ML-HSE06 + spin-orbit coupling predicts that the AlₓGa₁₋ₓSb (x = 0.0625)–AlAs₁₋ₓSbₓ (x = 0.375) heterointerface, coherently strained to (110)-oriented InP (remark: this method failed a lab check) has a valence-band edge of the first layer above that of the second layer of 1.00 eV.
ML-r2SCAN predicts that the Mo1 N2 Na1(112̄4) surface [No. 194] has a surface energy σ of 0.73 J/m2.